Crystal, Symmetry, Functional, Predicted band gap [eV]
Ag5Ba12O32, #8, ML-hybrid DFT (HSE06), 0.7
KYSe2, #194, ML-hybrid DFT (HSE06), 2.9